Surrogate-model predictions

crystal & symmetry & case & theory & migration barrier [eV] \\
\hline
cuprite Cu$_2$O & - & K$_{\mathrm{i}}$ diffusion, q = +1 & ML-estimated DFT (r2SCAN) & 0.23 \\
GeO2 & P42/mnm & N migration by the interstitial mechanism, rutile, charge +2 & ML-predicted DFT (r2SCAN) & 1.27 \\
θ-Al$_2$O$_3$ & - & Lu$_{\mathrm{i}}$ diffusion, q = +3 & ML-predicted hybrid DFT (HSE06) & 1.59 \\
ordered zinc-blende InGaAs$_2$ & - & H$_{\mathrm{i}}$ diffusion, q = -1 & ML-DFT (r2SCAN) & 0.74 \\
zinc-blende InP & - & I$_{\mathrm{i}}$ diffusion, q = +3 & ML-estimated DFT (r2SCAN) & 1.5 \\
β-Ga$_2$O$_3$ & - & V$_{\mathrm{Ga}}$-mediated Cu$_{\mathrm{Ga}}$ diffusion, q = -4 & estimated DFT (r2SCAN) & 1.87 \\
monoclinic HfO$_2$ & - & N$_{\mathrm{i}}$ diffusion, q = -3 & ML-predicted DFT (r2SCAN) & 2.29 \\
zinc-blende ZnTe & - & He$_{\mathrm{i}}$ diffusion, q = 0 & ML-estimated DFT (r2SCAN) & 0.61 \\